These calculated values have been blurred a little, so none is exact.

The conduction offset (film less substrate) that approximate r2SCAN+rVV10 with HSE06 band edges assigns to a film of SrNb6O16 (010) on MnSe (100) is -2.3 eV.
The approximate r2SCAN+rVV10 with HSE06 band edges prediction for the hole barrier from the lower sheet into the upper of the HfSe3/SnS2 vdW heterojunction (remark: this method failed a lab check: barrier for holes) is about -1.7 eV.
Estimated hole barrier from the first layer into the second for the Hg0.375Mg0.625S0.8125Te0.1875–Zn0.25Cd0.25Mg0.5Se heterointerface, pseudomorphic on InP(001) (approximate HSE06 + SOC): 0.16 eV.
Approximate HSE06 puts the metastable transition level below conduction band (+2/+1) for N on O's site next to Si on Hf's site in HfZrO4 (Pc, an ordered alloy) at 3.01 eV.
For the Ge/Si0.25Ge0.75(001) heterojunction with Li incorporated interstitially at the interface (0.79·10¹⁴ at./cm²) (remark: the alloy is an ordered stand-in), we find the approximate r²SCAN segregation energy (from the interior of Si0.25Ge0.75) to be about 0.0 eV.
As for zinc substituted for aluminum or gallium at the interface between Al0.25Ga0.75As and the GaAs(001) substrate (1.56·10¹⁴ at./cm²), the segregation energy (from the interior of Al0.25Ga0.75As) with approximate HSE06 comes out at about 0.01 eV.
With the approximate HSE06 + SOC functional, the shift of the electron barrier for substitutional Ga on Ge site 3 of plane 5, with 1 Ge and 3 Si nearest neighbors, in sample 13 of an amorphous Ti0.50(Si,Ge)0.50 contact to Si0.5Ge0.5 works out to 0.69 eV.
If you need the metastable transition level below conduction band (0/-1) for the magnesium–chlorine complex (MgZr–ClO) in m-O2Zr, approximate HSE06 gives about 4.45 eV.
With approximate r2SCAN+rVV10, the work of separation for Ba3As2O8 (01-12) on a SrCN2 (01-12) substrate is 1.10 J/m².
Modelling the MoO3/ZrNCl vdW heterojunction (remark: unreliable, as it has next to no gap; this method failed a lab check: barrier for holes) with approximate r2SCAN+rVV10 with HSE06 band edges, one finds that the hole barrier from the lower sheet into the upper is about 2.2 eV.
Property: vacancy formation energy; system: Co migration by the vacancy mechanism in W (Im-3m, bcc, on W's site, paired with a vacancy of W); approximate r²SCAN value: 3.70 eV.
